Crystal & Symmetry & Theory & Work function Φ [eV] \\
\hline
(131)-oriented W$_{2}$Nb$_{3}$Si$_{3}$C surface & C2/m, No. 12 & ML-r²SCAN+rVV10 & 4.51 \\
(001)-oriented Re$_{15}$InTi$_{4}$Ta$_{18}$ surface & I$\bar{4}$2m, No. 121 & ML-r²SCAN+rVV10 & 4.11 \\